Surrogate-model predictions

## P4/nmm ZrS(001) on P-3m1 SiTe2(10-10)
ML-predicted r2SCAN+rVV10 results
work of separation: 0.6 J/m²

## Cmcm HfSi2(010) on R-3m Ge4As2Te7(0001)
ML-predicted r2SCAN+rVV10 results
remark: this method failed a lab check: work of separation
work of separation: 1.7 J/m²

## LaZn (110) (Pm-3m) grown on RbHoSe2 (0001) (R-3m)
ML-predicted r2SCAN+rVV10 results
remark: this method failed a lab check: work of separation
work of separation: 0.2 J/m²

## MgAu (100) (Pm-3m) grown on CoSn2 (100) (I4/mcm)
ML-predicted r2SCAN+rVV10 results
work of separation: 1.8 J/m²